Estimates, from a fitted model

Columns: ML-estimated melting point [K]; ML-estimated elastic modulus [GPa]; ML-estimated ΔH_f [eV/atom]
Nb1.02V0.98CS | 2200 273 -0.9
RbInBr4 (rubidium indium bromide) | 640 13.2 -1.4
EuMnGeSe4 | 1200 45.8 -1.1
Li2CdBr4 (lithium cadmium bromide) | 750 26.2 -1.5
K7N13 (potassium nitride) | 660 28.2 -0.12
CaInGaTe4 (calcium indium gallium telluride) | 1100 35.5 -0.80
Ca2TiSe4 | 1400 52 -1.7
F | 78 8.9 -0.22
Cr5Pt3 intermetallic (space group I4/mcm) | 1900 240 -0.22
CaH (calcium hydride) | 1100 53 -0.43
Sn0.28In0.72Bi2Te4 (tin indium bismuth telluride) | 840 44.3 -0.27
Zr2Pt intermetallic | 1900 98 -0.8
Te3ZnSe4 | 700 37.0 -0.19
SnH4C2F2 | 330 16.2 -0.63
ScMn intermetallic | 1500 105 -0.16
Cr3.03Ru0.97 intermetallic (space group Pm-3n) | 1800 270 0.05
Cs6La2BI15 | 800 13.3 -1.5
RuSiLi2 | 1300 124 -0.43
La2PBr3 | 1300 44.5 -2.1
Ni3(NO4)2 | 1000 107 -0.80
KH4SiN3 | 760 63 -0.61
Ni14SnPt2 intermetallic | 1600 200 -0.08
BaGa intermetallic | 1000 38.2 -0.44
Cs3LaH6 (cesium lanthanum hydride) | 830 22.5 -0.42
La3Ge (lanthanum germanide) | 1500 61 -0.56
CaCl (calcium chloride) | 1200 43.7 -2.1
Ir6Pt23 intermetallic | 1900 217 0.07
Sb2Te2.06Se0.94 | 880 49.7 -0.15
Zr3Te4 (zirconium telluride) | 1800 97 -1.1
Mg2InSbN4 (space group Pmn21) | 1700 161 -0.45
V3Mg intermetallic (space group Pm-3n) | 1400 111 0.07
CaLi4 intermetallic | 480 9.9 -0.02